Neural-network predictions (not calculations).

* TlInTe₂ (thallium indium ditelluride) in I-42d, N substituting for Te: ML-HSE06 (remark: further charges may be stable) transition level below conduction band (0/-1) 1.28 eV
* Cr1 Ta4 Tc3 in P-3m1: ML-r2SCAN Debye temperature 395 K
* Ba3 Bi8 In6 Mg2 Pd2 in P-1: ML-r2SCAN+rVV10 net magnetic moment 0.000 μB per atom
* Cu3 Fe11 in Immm: ML-r2SCAN unscreened plasma energy of free electrons 5.81 eV
* Bi6 Co5 Nb2 Pd9 in C2/m: ML-r2SCAN Poisson ratio 0.376
* Al1 Au1 Ce1 in Pnma: ML-r2SCAN (remark: probably metallic, and in good metals electrons carry most of the heat) minimum lattice thermal conductivity 0.519 W/(m K)
* Ba2 O6 Sb1 Y1 in P2₁/c, (001) face: ML-r2SCAN predicted gap at face 2.97 eV
* As1 Br1 Ni1 O3 in Pnma: ML-r2SCAN+rVV10 and r2SCAN strongest infrared line 802 cm-1